Estimates only: a machine-learned model predicted what each named method would give, and no value below is a calculation or measurement. Some random noise has been added.

This section concerns one Ga atom in place of a host Si atom in the first coordination shell of Na at a site normally held by Ge in SiGe, ordered as zinc blende (the real alloy is random), whose neutral binding energy (referenced to the two isolated neutral defects, positive if pairing is favoured) in surrogate HSE06 is 0.7 eV.
Note on SrF2(110) (fluorite structure) coated with Ir(111), with C impurities at 2.1e14 cm⁻² at the boundary (remark: not checked against measurements): relaxed work of separation (impurity left on the energetically preferred surface) with surrogate r2SCAN is about 0.1 J/m².
Surrogate r2SCAN | an interface between YPb2 (relaxed from COD 1523371) and Si(111) containing the Mn_i defect (remark: an idealized interface) | minimum segregation energy (interface minus semiconductor interior, at the most favourable site) | about -1.32 eV
We consider a layer of Cd(0001) on a substrate of B-ended aluminium diboride-type NbB2(0001) with S at an areal density of 5.2 nm^-2 sandwiched between them (remark: not checked against measurements), for which the surrogate r2SCAN work of separation (relaxed, with the impurity staying on whichever surface gives the lower energy) is about 0.3 J/m².
For reference, the surrogate r2SCAN+rVV10 work of separation (relaxed separated slabs minus the joined interface, per unit area, with the impurity on its preferred side) for Au(111) on SiC(110) (zinc blende structure) with an amount of C equivalent to 0.46 ML where the two meet (remark: this method failed its lab check) is 1.0 J/m2.
For reference, the surrogate r2SCAN solute segregation energy (energy with the dopant at its preferred interface site less that with it in the semiconductor) for a substitutional Sn atom at the boundary between Si(110) and a film of HfRu (remark: an idealized interface) is about -1.14 eV.
Using surrogate HSE06, we find that the pair stabilization energy (energy saved by combining two neutral defects into a neutral complex) for a single F interstitial next to a single Ni interstitial in Ge is 0.71 eV.
Evaluating the binding energy (drop in energy from two distant neutral defects to one neutral pair) for Sb on the Ge sublattice immediately neighbouring Al on a host lattice site in germanium with surrogate HSE06 gives 1.6 eV.
